Machine-learning estimates, not calculations

According to estimated HSE06, Al on Si's site next to Li on Si's site in α-quartz SiO2 has a reaction energy gain for Al_Si(0) + Li_Si(+1) → Al_Si–Li_Si(+1) of 1.81 eV.
At the estimated HSE06 level, the nearest-neighbour pair of Sn occupying one B site and a single Se atom replacing N in bulk hexagonal BN (remark: shallow levels aren't counted) shows a E(0/-1) − E_VBM of 5.32 eV.
According to surrogate HSE06, Cl at an interstitial site immediately neighbouring the Co interstitial in diamond cubic Si (Fd-3m) has a charge-conserving binding energy for Cl_i(0) + Co_i(+1) → Cl_i–Co_i(+1) of 0.5 eV.
According to ML-estimated HSE06, As on P's site next to O on P's site in cubic GaP has a binding energy (positive if they attract) (As_P(0) + O_P(-1) → As_P–O_P(-1)) of 0.36 eV.